(130) PdLaSb2 surface [Cmcm] | ML-DFT (r2SCAN) | work function Φ 3.92 eV